Estimated by a model fitted to DFT

formula	symmetry	case	method	migration barrier [eV]
BN	P63/mmc	Cr migration by the interstitial mechanism, hexagonal, charge +3	estimated r2SCAN	0.9
rhombohedral LiTaO$_3$	R3c	As interstitial migration, triply positive	surrogate r2SCAN	1.85
GeO2	P42/mnm	N migration by the interstitial mechanism, rutile, charge +3	surrogate r2SCAN	1.27
CdTe	F-43m	Zr migration by the vacancy mechanism, zinc-blende, on Cd's site, paired with a vacancy of Cd, charge 0	ML-predicted HSE06	1.42